{"compound": "As9Ga6Ge(110) surface", "space_group": "F-43m", "method": "ML-DFT (r2SCAN)", "WF [eV]": 5.04}